About these data: all values are estimated by a machine-learned model of the named method and are neither calculated nor measured. Some random noise has been added.

The binding energy (neutral defects, energy released on pairing) obtained with estimated HSE06 for the Pd_i-Cd_Ge complex in diamond-cubic germanium is about 1.1 eV.
If you need the binding energy (neutral pair from neutral constituents, positive if bound) for interstitial Fe next to interstitial Fe in diamond cubic Si (Fd-3m), estimated HSE06 gives 1.06 eV.
In this work, the sequential binding energy (energy with which the preformed neutral cluster holds one further neutral interstitial) for one titanium atom in an interstitial position added to the Mg2V cluster in diamond-cubic germanium (Fd-3m) at the estimated HSE06 level is 1.82 eV.
The incremental interstitial binding energy for the complex formed when one vanadium atom in an interstitial position joins a complex of one vacancy and three N on adjoining lattice sites in Si-I (remark: all defects neutral), according to estimated HSE06, is 1.50 eV.
The entry for the complex formed by interstitial tantalum and interstitial zinc in Si records the estimated HSE06 association energy (neutral pair from neutral constituents, positive if bound) as 1.0 eV.
System: a F_{Si}-Cd_{Si} pair in silicon; functional: estimated HSE06; binding energy Eb (energy cost of separating the pair) for neutral defects: about 2.3 eV.
Using estimated HSE06, we find that the interstitial binding energy (relative to the existing neutral cluster and a distant neutral interstitial, positive if bound) for the Ga2V cluster in Ge (germanium) with an interstitial copper atom attached is about 2.88 eV.
The estimated HSE06 number for the binding energy E_b (positive = bound) for neutral pair from neutral constituents of Ga on Ge's site next to interstitial vanadium in zinc-blende SiGe (F-43m, an ordered alloy) is about 1.31 eV.
When an interstitial molybdenum atom bound to a dopant-vacancy complex of composition Te4V in diamond cubic Si (remark: all defects neutral) is treated with estimated HSE06, the stepwise interstitial binding energy is 0.74 eV.
Method: estimated HSE06; property: incremental binding energy (separate cluster and interstitial minus the combined complex, all neutral); structure: interstitial gold trapped by a single TeV defect in silicon-I; value: 5.29 eV.
Note on Cu_Ge–Au_i in Ge (germanium): association energy for neutral defects (positive means attraction) with estimated HSE06 is 2.0 eV.
In estimated HSE06, the association energy (neutral defects, positive means attraction) associated with the Au–Fe complex (Au$_\text{i}$–Fe$_\text{Si}$) in zinc-blende Si$_{0.5}$Ge$_{0.5}$ (F$\bar{4}$3m, #216, atomically ordered alloy) is 2.06 eV.
The estimated HSE06 value of the Eb (isolated defects minus complex) for neutral defects for iron replacing silicon neighboring interstitial scandium in zinc-blende Si0.5Ge0.5 (ordered arrangement of the alloy atoms) is 2.3 eV.
Going by estimated HSE06, the interstitial-to-cluster binding energy for the complex formed when the Co_i defect joins a cluster of four B substituted next to a vacancy in Ge (remark: all defects neutral) should be 2.4 eV.
For a monovacancy with one Zn substituted in its first shell in silicon after capturing the Sc_i defect, the estimated HSE06 interstitial detachment energy (cost of moving the added interstitial far from the cluster, all species neutral) is 3.57 eV.
